Approximate values: calculated results with some random noise added.

Next is a vertical GaSe/CdPSe3 heterostructure of monolayers, where approximate r²SCAN+rVV10 with HSE06 band edges puts the electron barrier from CdPSe3 into GaSe at 0.63 eV.
Approximate r²SCAN+rVV10 with HSE06 band edges electron barrier from WTeS into HfS2 for a vertical HfS2/WTeS heterostructure of monolayers: about -0.45 eV.
For the electron barrier from WSeTe into MoS2 for a vertical MoS2/WSeTe heterostructure of monolayers, the approximate r²SCAN+rVV10 with HSE06 band edges value is about -0.6 eV.
Next is a vertical InSe/PtTeS heterostructure of monolayers, where approximate r²SCAN+rVV10 with HSE06 band edges puts the electron barrier from PtTeS into InSe at 1.1 eV.
Checked the approximate r²SCAN+rVV10 with HSE06 band edges electron barrier from InSe into SrFI for a vertical SrFI/InSe heterostructure of monolayers and got about 2.23 eV.
Approximate r²SCAN+rVV10 with HSE06 band edges electron barrier from MoTeSe into Mo0.5W0.5S2 for Mo0.5W0.5S2 on MoTeSe: about 0.23 eV.
For a vertical MoSeS/ZrSeS heterostructure of monolayers, the electron barrier from ZrSeS into MoSeS at the approximate r²SCAN+rVV10 with HSE06 band edges level of theory is 0.62 eV.
Approximate r²SCAN+rVV10 with HSE06 band edges | a vertical SnS2/BiI3 heterostructure of monolayers | electron barrier from BiI3 into SnS2 | -0.4 eV
If approximate r²SCAN+rVV10 with HSE06 band edges is used for a vertical GaSe/PdSe2 heterostructure of monolayers, the resulting electron barrier from PdSe2 into GaSe is -0.33 eV.
The approximate r²SCAN+rVV10 with HSE06 band edges data give the electron barrier from LaOCl into LaOBr for a vertical LaOBr/LaOCl heterostructure of monolayers as 0.10 eV.
In the case of a vertical LaOBr/GeBi2Te4 heterostructure of monolayers, the electron barrier from GeBi2Te4 into LaOBr from approximate r²SCAN+rVV10 with HSE06 band edges is 2.31 eV.
With the approximate r²SCAN+rVV10 with HSE06 band edges functional, the electron barrier from PbI2 into SnSe for a vertical SnSe/PbI2 heterostructure of monolayers works out to 0.9 eV.
At the approximate r²SCAN+rVV10 with HSE06 band edges level, the electron barrier from HfS2 into WSSe for a vertical WSSe/HfS2 heterostructure of monolayers is 1.57 eV.
Next is a vertical In2Se3-tet/PbBi2Te4 heterostructure of monolayers, where approximate r²SCAN+rVV10 with HSE06 band edges puts the electron barrier from PbBi2Te4 into In2Se3-tet at about 0.82 eV.
For reference, the approximate r²SCAN+rVV10 with HSE06 band edges electron barrier from MoTeSe into YOI for a vertical YOI/MoTeSe heterostructure of monolayers is 1.56 eV.
For a vertical Mo0.25W0.75Se2/PtTeSe heterostructure of monolayers, approximate r²SCAN+rVV10 with HSE06 band edges gives the electron barrier from PtTeSe into Mo0.25W0.75Se2 as 1.0 eV.
The approximate r²SCAN+rVV10 with HSE06 band edges prediction for the electron barrier from SnSe2 into PbBi2Te4 of PbBi2Te4 on SnSe2 is -0.3 eV.
